Estimated by a model fitted to DFT

Q: What does surrogate r2SCAN+rVV10 give for rock-salt KH(100) grown on rhombohedral Sr$_{3}$P$_{2}$O$_{8}$(0001)?
A: The work of separation is 0.5 J/m².

Q: What does surrogate r2SCAN+rVV10 give for tetragonal CuAu(001) grown on L12 VRh$_{3}$(111)?
A: The work of separation is 3.9 J/m².